Surrogate-model predictions

formula  theory  remark  ideal work of separation [J/m2]
P21/m ZrTe3(10-1) on Pa-3 FeS2(100)  ML-estimated r2SCAN+rVV10  this method failed a lab check: work of separation  0.85
ZrRh3(110) on top of Tm(0001)  ML-estimated r2SCAN+rVV10  -  4.65
P4/mmm TiAl(110) on Pm-3m SmRh(111)  ML-estimated r2SCAN+rVV10  -  3.49
TiTe2(0001) on top of TiSb2(101)  ML-estimated r2SCAN+rVV10  -  0.63
Fm-3m TaC(100) on Pm-3m HoTl(110)  ML-estimated r2SCAN+rVV10  -  2.12
BaAgP(0001) on top of YOF(0001)  ML-estimated r2SCAN+rVV10  -  0.36
Co2AlSi2(0001) on top of RbHoO2(10-14)  ML-estimated r2SCAN+rVV10  this method failed a lab check: work of separation  1.06
Fd-3m LuRh2(110) on P6/mmm TaB2(10-11)  ML-estimated r2SCAN+rVV10  -  3.76
I4/mmm Pt2Si(101) on P-3m1 ZrTe2(0001)  ML-estimated r2SCAN+rVV10  -  1.32
Ta2Se(001) on top of MgSb2O6(100)  ML-estimated r2SCAN+rVV10  this method failed a lab check: work of separation  0.46
LaSb5O12(10-14) on top of GaF3(01-12)  ML-estimated r2SCAN+rVV10  -  0.71
V(100) on top of InAs(100)  ML-estimated r2SCAN+rVV10  this method failed a lab check: work of separation  3.4
PtSe2(0001) on top of NaBiO3(0001)  ML-estimated r2SCAN+rVV10  this method failed a lab check: work of separation  0.26
Re(10-10) on top of Au(100)  ML-estimated r2SCAN+rVV10  -  3.39
Ir(001) on ZrC(001) (rock salt structure)  ML-estimated r2SCAN+rVV10  this method has passed no lab check, and failed one on pairs that react  3.85
TiRe(110) on top of VTc(111)  ML-estimated r2SCAN+rVV10  -  5.02
Ho(10-10) on top of Ni2Ge(001)  ML-estimated r2SCAN+rVV10  -  3.93
HfRu(110) on top of Ag5SbS4(010)  ML-estimated r2SCAN+rVV10  this method failed a lab check: work of separation  2.7
B13C2(01-12) on top of NiO(100)  ML-estimated r2SCAN+rVV10  this method failed a lab check: work of separation  1.29
Pm-3m TbZn(110) on I4/mcm Hf2Si(101)  ML-estimated r2SCAN+rVV10  -  2.74
TiAl3(112) on top of FeRh(110)  ML-estimated r2SCAN+rVV10  -  3.86
P-3m1 Sc2C(0001) on Cmcm CsCuO(110)  ML-estimated r2SCAN+rVV10  this method failed a lab check: work of separation  0.45
CaGeN2(001) on top of SrTiO3(100)  ML-estimated r2SCAN+rVV10  -  2.47
YIr2(100) on top of MoSi2(001)  ML-estimated r2SCAN+rVV10  -  4.09
Pt(110) on top of NiB(010)  ML-estimated r2SCAN+rVV10  -  4.32
Th(111) on top of MgF2(100)  ML-estimated r2SCAN+rVV10  this method failed a lab check: work of separation  0.7
Au(111) on TaN-ended Ta2N(−12−11) (ε-Fe2N structure)  ML-estimated r2SCAN+rVV10  this method has passed no lab check, and failed one on pairs that react  3.11
Nb(110) on top of CuInSe2(103)  ML-estimated r2SCAN+rVV10  this method failed a lab check: work of separation  2.76
ThOTe(001) on top of ZnSnSb2(100)  ML-estimated r2SCAN+rVV10  -  0.18
TbMg(110) on top of Ta3N5(001)  ML-estimated r2SCAN+rVV10  this method failed a lab check: work of separation  2.75
P21/c HfO2(10-1) on Fd-3m Lu2Ti2O7(110)  ML-estimated r2SCAN+rVV10  -  1.97
TiSi2(001) [Fddd] on top of RuAl2(101)  ML-estimated r2SCAN+rVV10  this method failed a lab check: work of separation  3.6